Estimated by a model fitted to DFT

{"formula": "Li₂S(111)/Mg₄Nb₂O₉(0001)", "xc": "ML-predicted r2SCAN+rVV10", "W_sep [J m⁻²]": 1.11}
{"formula": "film of Na(110) on rock salt-type CaO(001)", "xc": "ML-predicted r2SCAN+rVV10", "remark": "this method failed a lab check: a work of adhesion's change between two substrates", "W_sep [J m⁻²]": 0.29}
{"formula": "P6/mmm LaCu2(10-10) on I4/mcm CoSn2(101)", "xc": "ML-predicted r2SCAN+rVV10", "W_sep [J m⁻²]": 2.25}
{"formula": "Nb₅Si₃(100)/MoP(101̄0)", "xc": "ML-predicted r2SCAN+rVV10", "W_sep [J m⁻²]": 3.64}
{"formula": "Au(111) on MoO2(100) (tugarinovite structure)", "xc": "ML-predicted r2SCAN+rVV10", "remark": "this method has passed no lab check, and failed one on pairs that react", "W_sep [J m⁻²]": 1.07}
{"formula": "NiB(010)/Sr₃V₂O₈(0001)", "xc": "ML-predicted r2SCAN+rVV10", "remark": "this method failed a lab check: work of separation", "W_sep [J m⁻²]": 0.5}
{"formula": "Fm-3m NaCl(100) on Amm2 BaTiO3(010)", "xc": "ML-predicted r2SCAN+rVV10", "W_sep [J m⁻²]": 0.53}
{"formula": "Ti₂C(111)/TiC(100)", "xc": "ML-predicted r2SCAN+rVV10", "W_sep [J m⁻²]": 4.29}